A fitted model's guesses for possibly hypothetical materials (not first-principles results).

[ML-r2SCAN+rVV10] La3B2 [Cmmm]: shear modulus μ = 18 GPa
[ML-r2SCAN+rVV10] ZrScN2 [#123]: shear modulus μ = 182 GPa
[ML-DFT (r2SCAN)] Tl2Rh5O10 [#11]: shear modulus μ = 26 GPa
[ML-r2SCAN+rVV10] K3LaI6 [#84]: shear modulus μ = 6 GPa
[ML-DFT (r2SCAN)] MgPd4Sb2 [#123]: shear modulus μ = 28 GPa
[ML-DFT (r2SCAN)] Si2MnFeAl2 [P4mm]: shear modulus μ = 111 GPa
[ML-DFT (r2SCAN)] Ca2IrSi [#160]: shear modulus μ = 14 GPa
[ML-DFT (r2SCAN)] RbHf2(PO4)3 [#167]: shear modulus μ = 56 GPa
[ML-DFT (r2SCAN)] WRu [#123]: shear modulus μ = 133 GPa
[ML-DFT (r2SCAN)] CuInAlO4 [P-1]: shear modulus μ = 67 GPa
[ML-r2SCAN+U] In4Ni6Pt7O26 [#65]: shear modulus μ = 80 GPa
[ML-DFT (r2SCAN)] Cr2O3(PO4) [P21]: shear modulus μ = 30 GPa
[ML-DFT (r2SCAN)] Au6AlSi [Fm-3m]: shear modulus μ = 18 GPa
[ML-DFT (r2SCAN)] SrAu3Ag2 [P6/mmm]: shear modulus μ = 28 GPa
[ML-DFT (r2SCAN)] Mn2C [#162]: shear modulus μ = 90 GPa
[ML-DFT (r2SCAN)] MgGd2O4 [#13]: shear modulus μ = 61 GPa
[ML-r2SCAN+U] Co2TeO6 [#136]: shear modulus μ = 126 GPa
[ML-DFT-PBEsol] Ta5GaB2 [#140]: shear modulus μ = 153 GPa
[ML-r2SCAN+U+rVV10] Ni2VRe2AsO14 [#163]: shear modulus μ = 37 GPa
[ML-DFT (r2SCAN)] YHfNi10 [#47]: shear modulus μ = 86 GPa
[ML-r2SCAN+rVV10] CaMn5AgAs3 [#139]: shear modulus μ = 32 GPa
[ML-r2SCAN+rVV10] TiTa2Mo [Immm]: shear modulus μ = 74 GPa
[ML-DFT (r2SCAN)] YO12 [#166]: shear modulus μ = 12 GPa
[ML-DFT (r2SCAN)] La4MgGaNiHg [#4]: shear modulus μ = 16 GPa